Predictions of a model fitted to DFT (not first-principles results)

trigonal Sb2Te(0001) with a δ-Ni2Si(100) overlayer by ML-r2SCAN+rVV10 -> work function difference (film minus the substrate) 0.3 eV
hexagonal LaCu2(10-10) with a fcc silver(111) overlayer by ML-r2SCAN+rVV10 -> work function difference (film minus the substrate) 0.4 eV
I4/mcm Cr5B3(112) on Fm-3m Ni(111) by ML-r2SCAN+rVV10 -> work function difference (film minus the substrate) -0.1 eV
bcc vanadium(110) with a cubic HfW2(110) overlayer by ML-r2SCAN+rVV10 -> work function difference (film minus the substrate) -0.8 eV
Fm-3m Al(111) on Pnnm NiSb2(010) by ML-r2SCAN+rVV10 -> work function difference (film minus the substrate) -0.6 eV
P4/nmm ZrSiS(001) on Pmmn Cu3Ge(100), fit 4 by ML-r2SCAN+rVV10 -> work function difference (film minus the substrate) -0.1 eV
cubic Cu3Au(111) with a cubic FeNi3(111) overlayer by ML-r2SCAN+rVV10 -> work function difference (film minus the substrate) 0.1 eV
orthorhombic Cu3Sn(100) with a cubic zirconium nitride (100) overlayer by ML-r2SCAN+rVV10 -> work function difference (film minus the substrate) -2.6 eV
hexagonal niobium gallium carbide (0001) with a bcc tantalum(110) overlayer by ML-r2SCAN+rVV10 -> work function difference (film minus the substrate) 0.2 eV
Fm-3m Ag(100) on Pm-3m ScPt3(100), fit 2 by ML-r2SCAN+rVV10 -> work function difference (film minus the substrate) -0.9 eV
tetragonal ditantalum silicide (101) with an orthorhombic V3B4(001) overlayer by ML-r2SCAN+rVV10 -> work function difference (film minus the substrate) 0.1 eV
P4/mbm Hf3Si2(110) on P-62m TaN(10-10) by ML-r2SCAN+rVV10 -> work function difference (film minus the substrate) 0.1 eV
tetragonal titanium trialuminide (001) with a rutile ruthenium dioxide (100) overlayer by ML-r2SCAN+rVV10 -> work function difference (film minus the substrate) 1.5 eV
rhombohedral SrSn2As2(0001) with a cubic lanthanum monosulfide (100) overlayer by ML-r2SCAN+rVV10 -> work function difference (film minus the substrate) -1.8 eV
cubic nickel monoaluminide (110) with a fcc aluminum(111) overlayer by ML-r2SCAN+rVV10 -> work function difference (film minus the substrate) -0.8 eV
cubic hafnium nitride (100) with a rhombohedral LaCuO3(11-20) overlayer by ML-r2SCAN+rVV10 -> work function difference (film minus the substrate) 3.4 eV
hexagonal Nb3S4(10-10) with a B27-TiB(001) overlayer by ML-r2SCAN+rVV10 -> work function difference (film minus the substrate) -0.2 eV
bcc tungsten(100) with a cubic PtAl(110) overlayer, lattice match 3 by ML-r2SCAN+rVV10 -> work function difference (film minus the substrate) 0.5 eV
hexagonal NbAu2(11-20) with a fluorite-type PtIn2(110) overlayer, lattice match 4 by ML-r2SCAN+rVV10 -> work function difference (film minus the substrate) -0.7 eV
P-62m TaN(11-20) on I4/mcm Ta2Si(101) by ML-r2SCAN+rVV10 -> work function difference (film minus the substrate) 1.9 eV
D022 NbGa3(001) with a hexagonal YCu5(10-10) overlayer by ML-r2SCAN+rVV10 -> work function difference (film minus the substrate) -0.6 eV
fcc copper(100) with a hexagonal Nb3S4(10-10) overlayer, lattice match 2 by ML-r2SCAN+rVV10 -> work function difference (film minus the substrate) -0.9 eV
tetragonal yttrium tetraboride (001) with a cubic dititanium carbide (100) overlayer by ML-r2SCAN+rVV10 -> work function difference (film minus the substrate) -0.6 eV
C2/m TaSb2(20-1) on I41/amd WB(001) by ML-r2SCAN+rVV10 -> work function difference (film minus the substrate) 0.2 eV
I41/amd Sn(100) on Fm-3m ZrB12(100), fit 4 by ML-r2SCAN+rVV10 -> work function difference (film minus the substrate) -0.6 eV
bcc niobium(100) with a tetragonal niobium arsenide (001) overlayer by ML-r2SCAN+rVV10 -> work function difference (film minus the substrate) 0.5 eV
cubic LaRh2(111) with a trigonal platinum diselenide (0001) overlayer by ML-r2SCAN+rVV10 -> work function difference (film minus the substrate) 1.9 eV
hexagonal zirconium(10-11) with a L12 VIr3(100) overlayer by ML-r2SCAN+rVV10 -> work function difference (film minus the substrate) 1.4 eV
cubic Co2MnGa(100) with a hexagonal LiPd(0001) overlayer, lattice match 2 by ML-r2SCAN+rVV10 -> work function difference (film minus the substrate) 0.7 eV
hexagonal LaGa2(10-11) with a tetragonal pentavanadium trisilicide (110) overlayer by ML-r2SCAN+rVV10 -> work function difference (film minus the substrate) 0.4 eV
cubic tantalum nitride (100) with a CaCu5-type YCo5(10-10) overlayer, lattice match 2 by ML-r2SCAN+rVV10 -> work function difference (film minus the substrate) 1.4 eV
AlB2-type yttrium disilicide (10-10) with an orthorhombic Pd2B(110) overlayer by ML-r2SCAN+rVV10 -> work function difference (film minus the substrate) -0.2 eV